Estimates, from a fitted model

Q: What is the ML-estimated lattice constant c of tetragonal YSb2 (P4/nmm, #129)?
A: 10.13 angstroms.